# Neural-network predictions for materials that may not exist

Task: estimate the ML-r2SCAN+rVV10 result for a (3 3 -1)-oriented monoclinic K2Lu2Sb2Te3S2O2 surface [#9].
Answer: E_vac − E_VBM 4.43 eV

Task: estimate the ML-DFT-r2SCAN result for a (1 0 -2)-oriented monoclinic KRhO2(SeO4)·H2O surface [#14].
Answer: E_vac − E_VBM 5.56 eV

Task: estimate the ML-r2SCAN+rVV10 result for a (1 0 0)-oriented monoclinic Te2S surface [#5].
Answer: E_vac − E_VBM 5.19 eV

Q: What does ML-DFT-r2SCAN give for the (11-1) surface of Fr3YTe3 [C2/m]?
A: The E_vac − E_VBM is 3.83 eV.